Formula; Symmetry; Functional; Result
La2SbO; P4/nmm; ML-r²SCAN; bare plasma frequency ωpl 2.97 eV
Cu5AgAu4; P4/mmm; ML-r²SCAN; bulk modulus K 150 GPa